Within ML-r2SCAN, Y3Mg4Ba4 (space group Immm) is found to have an imaginary part of the dielectric constant due to interband transitions at 5 eV of 2.59. RbTlCl4 (space group I41/a) was studied in ML-r²SCAN shifted to the HSE06 gap with spin–orbit coupling, where its long-wavelength birefringence equals 0.0201. Within ML-r2SCAN, BaNbOSi2 (space group I4mm) is found to have an absorptive part ε_2 of the interband dielectric function averaged from 800 to 2500 nm of 16.7. Within ML-r2SCAN, tetragonal V2MoCr (space group P4/mmm, no. 123) is found to have a speed of sound (transverse waves) of 3.10 km s⁻¹.